Machine-learning estimates, not calculations

SrSn(001)/CdF2(111) junction | estimated r2SCAN+rVV10 (remark: this method failed a lab check: work of separation) | work of separation per unit area 1.31 J m-2
IrO2(100)/MnPd(101) junction | estimated r2SCAN+rVV10 | work of separation per unit area 3.23 J m-2
PdAs2(100)/YGe3(010) junction | estimated r2SCAN+rVV10 | work of separation per unit area 2.3 J m-2
ScAl3(100)/Al(111) junction | estimated r2SCAN+rVV10 | work of separation per unit area 1.97 J m-2
Ir(100)/TbVO4(110) junction | estimated r2SCAN+rVV10 (remark: this method failed a lab check: work of separation) | work of separation per unit area 1.44 J m-2
TiAl3(001)/Pd3Te2(010) junction | estimated r2SCAN+rVV10 | work of separation per unit area 3.32 J m-2
Cu2ZnSnS4(001)/BaO2(001) junction | estimated r2SCAN+rVV10 | work of separation per unit area 0.76 J m-2
P63/mmc Zn(10-10) on P3221 SiO2(10-11) | estimated r2SCAN+rVV10 (remark: this method failed a lab check: work of separation) | work of separation per unit area 1.58 J m-2
NbIr(101)/Cu2SnTe3(121) junction | estimated r2SCAN+rVV10 | work of separation per unit area 2.22 J m-2
Pd2B(101)/Cr2AlC(0001) junction | estimated r2SCAN+rVV10 | work of separation per unit area 4.53 J m-2
NbPd3(101)/SrZn2P2(0001) junction | estimated r2SCAN+rVV10 (remark: this method failed a lab check: work of separation) | work of separation per unit area 3.01 J m-2
OsP2(101)/GaAs(100) junction | estimated r2SCAN+rVV10 | work of separation per unit area 1.95 J m-2